Machine-learning estimates, not calculations

MnPt (110)/La2O2Te (103) interface by ML-estimated r2SCAN+rVV10 (remark: this method failed a lab check: work of separation) => work per unit area to separate the interface into two free surfaces 1.4 J m⁻²
SrSnO3 (001)/BiInO3 (100) interface by ML-estimated r2SCAN+rVV10 => work per unit area to separate the interface into two free surfaces 2.57 J m⁻²